Rough figures, taken from calculations and perturbed at random

## 4H-silicon carbide (P6₃mc), titanium–nitrogen defect pair (Ti_Si–Nᵢ)
approximate DFT-HSE06 results
remark: Ti_Si–N_i can rearrange into a lower defect
transition level above valence band (0/-1): 1.55 eV

## silicon (Si), carbon–fluorine defect pair (Cᵢ–Fᵢ)
approximate DFT-HSE06 results
transition level above valence band (0/-1): 0.82 eV

## monoclinic gallium oxide, nitrogen–nitrogen defect pair (N_O–N_O)
approximate DFT-HSE06 results
transition level above valence band (+3/+2): 1.67 eV

## zinc-blende GaAs (F-43m), Be on Ga's site next to Ga on As's site
approximate DFT-HSE06 results
transition level above valence band (-1/-2): 1.02 eV

## α-quartz SiO2 (P3221), C on Si's site next to S on O's site
approximate DFT-HSE06 results
remark: C_Si–S_O can rearrange into a lower defect; the host may rearrange around C_Si–S_O(+2)
transition level above valence band (+2/+1): 1.32 eV

## gallium nitride (GaN), substitutional carbon on the nitrogen site (C_N)
approximate DFT-HSE06 results
transition level above valence band (+1/0): 0.1 eV

## monoclinic ordered Hf₀.₅Zr₀.₅O₂ (Pc), gallium–silicon defect pair (Ga_Hf–Si_Hf), chemically ordered alloy
approximate DFT-HSE06 results
remark: the host may rearrange around Ga_Hf–Si_Hf(+1)
transition level above valence band (+1/0): 0.95 eV

## zinc-blende InP (F-43m), Se on P's site next to a vacancy of In
approximate DFT-HSE06 results
remark: Se_P–v_In can rearrange into a lower defect
transition level above valence band (-1/-2): 0.95 eV

## beta-silicon nitride, vacancy–hydrogen defect pair (V_Si–Hᵢ)
approximate DFT-HSE06 results
remark: the host may rearrange around v_Si–H_i(+1); the host may rearrange around v_Si–H_i(0)
transition level above valence band (+1/0): -0.39 eV

## alpha-alumina, gallium–nitrogen defect pair (Ga_Al–N_O)
approximate DFT-HSE06 results
remark: Ga_Al–N_O(+4) may not be converged
transition level above valence band (+4/+3): 0.13 eV

## HfO2 (Pca21), Al on Hf's site next to interstitial H
approximate DFT-HSE06 results
transition level above valence band (0/-2): 4.72 eV

## aluminum nitride (AlN), germanium–titanium defect pair (Ge_Al–Ti_Al)
approximate DFT-HSE06 results
transition level above valence band (+2/+1): 3.43 eV

## zircon-type hafnium silicate, phosphorus–vacancy defect pair (P_Si–V_O)
approximate DFT-HSE06 results
transition level above valence band (+1/-1): 5.94 eV

## Si2N2O (Cmc21), vacancy of O next to a vacancy of O
approximate DFT-HSE06 results
transition level above valence band (+2/0): 1.13 eV

## cubic zinc sulfide, chlorine–chlorine defect pair (Cl_S–Cl_S)
approximate DFT-HSE06 results
remark: the host may rearrange around Cl_S–Cl_S(0)
transition level above valence band (+2/0): 2.93 eV

## germanium (Ge), arsenic–phosphorus defect pair (As_Ge–P_Ge)
approximate DFT-HSE06 results
transition level above valence band (+1/0): 0.6 eV

## rutile TiO2 (P42/mnm), Ga on Ti's site next to a vacancy of O
approximate DFT-HSE06 results
remark: sensitive to the host's soft mode
transition level above valence band (+1/0): 3.17 eV

## A-type lanthanum oxide, substitutional strontium on the lanthanum site (Sr_La)
approximate DFT-HSE06 results
remark: the host may rearrange around Sr_La(+1)
transition level above valence band (+1/0): 0.11 eV

## monoclinic zirconia, niobium–vacancy defect pair (Nb_Zr–V_O)
approximate DFT-HSE06 results
transition level above valence band (+3/+2): 3.15 eV